Machine-learning estimates for known or invented materials.

We ran an ML model of an optimally tuned hybrid with spin-orbit coupling on AgCuSb₂Se₄ (Amm2, no. 38) and found that its predicted band-gap energy is 0.68 eV.
When Sr₅Ca₅Sb₄As₂S₂ (P4̄2c, no. 112) is calculated with ML-HSE, the predicted band-gap energy is 0.89 eV.
We ran ML-HSE on Sr3Ta2WO9 (P-3m1) and found that its predicted band-gap energy is 0.00 eV.
When MgZnMo₂O₈ (P3̄m1, no. 164) is calculated with ML-HSE, the predicted band-gap energy is 5.41 eV.
We ran ML-HSE on Na3MgN (P4/nmm) and found that its predicted band-gap energy is 0.00 eV.
When Mg4Zn2Al (R-3m) is calculated with ML-HSE, the predicted band-gap energy is 0.00 eV.
When magnesium silicon nitride (Pna2₁, no. 33) is calculated with ML-HSE06+D3, the predicted band-gap energy is 5.68 eV.
When Mg₂TiSi₃O₁₀ (P3̄1m, no. 162) is calculated with ML-HSE, the predicted band-gap energy is 4.75 eV.